Predictions of a model fitted to DFT for possibly hypothetical materials:

At the ML-DFT-r2SCAN level, SrRu2Si2 in R-3, no. 148 shows an elastic constant (C13) of 79 GPa.

At the ML-r2SCAN+rVV10 level, La3Co3N4 in P-3m1, no. 164 shows an elastic constant (C13) of 79 GPa.

According to ML-r2SCAN+rVV10, Rb2SnAs2S6 in P-3 has an elastic constant (C13) of 14 GPa.

At the ML-r2SCAN+rVV10 level, C12H24Br2PdN24O6 in P-1, no. 2 shows an elastic constant (C13) of 14 GPa.